Learned estimates of DFT results for possibly hypothetical materials (not simulated directly)

With ML-r2SCAN+U, we obtain for MnFe3Hf2(PO4)6 [R3] an estimated derivative of the band gap with respect to ln V of 0.34 eV.